{"formula": "MoO2(10-1) [P21/c] on top of BaSnO3(100) [Pm-3m]", "xc": "ML-r2SCAN+rVV10", "shortest interatomic distance across the interface [Å]": 1.92}
{"formula": "P-6m2 WC(10-10) on R-3m CaCN2(01-12)", "xc": "ML-r2SCAN+rVV10", "shortest interatomic distance across the interface [Å]": 1.56}
{"formula": "Fm-3m NaCl(100) on Fm-3m NiO(100)", "xc": "ML-r2SCAN+rVV10", "shortest interatomic distance across the interface [Å]": 2.57}
{"formula": "I4/mmm Sr4As2O(001) on P63mc CdBr2(0001) [4H polytype]", "xc": "ML-r2SCAN+rVV10", "shortest interatomic distance across the interface [Å]": 3.27}
{"formula": "BaTiO3(100) [Amm2] on top of LaNi2(111) [Fd-3m]", "xc": "ML-r2SCAN+rVV10", "shortest interatomic distance across the interface [Å]": 2.06}
{"formula": "AlGaN2(010) [Pmc21] [wurtzite (10-10)] on top of AlP(110) [F-43m]", "xc": "ML-r2SCAN+rVV10", "shortest interatomic distance across the interface [Å]": 1.85}
{"formula": "TiRe(100) [Pm-3m] on top of BaTe(100) [Fm-3m]", "xc": "ML-r2SCAN+rVV10", "shortest interatomic distance across the interface [Å]": 2.82}
{"formula": "PbS(100) [Fm-3m] on top of GdNbO4(22-1) [C2/c], coincidence cell 3", "xc": "ML-r2SCAN+rVV10", "shortest interatomic distance across the interface [Å]": 2.48}